# Machine-learning estimates

ML-r2SCAN+rVV10 predicts that LaSeBr (P4/mbm, no. 127) has a c-axis electron effective mass of 0.75 m0.
ML-r2SCAN gives Ge4MoWSe2O8 (Cm) a c-axis electron effective mass of 2.61 m0.